# Approximate values from a learned model

| Compound | Space group | Theory | Electrical resistivity at 300 K [μΩ-cm] |
|---|---|---|---|
| CaRh6Si4 | P-6m2 | ML-r²SCAN | 25 |
| PdNi2 | I4/mmm | ML-PBEsol+SOC | 2.7 |
| Ti6Zn2CN | Fm-3m | ML-r²SCAN | 52 |
| La2TaN2S2 | I4/mmm | ML-r²SCAN | 55 |
| La3Y2NbN6 | C2/m | ML-r²SCAN | 41 |
| distrontium nitride | R-3m | ML-PBEsol | 12 |
| YRu2 | Fd-3m | ML-r²SCAN | 69 |
| Ca2Ir | R3m | ML-r²SCAN | 32 |
| Sr3Zn4Si4 | Immm | ML-r²SCAN | 42 |
| MoGaSi | P3_212 | ML-r²SCAN | 59 |
| TiMg2 | P63/mmc | ML-PBEsol | 55 |
| Ti3Be4C5 | R-3m | ML-r²SCAN | 14 |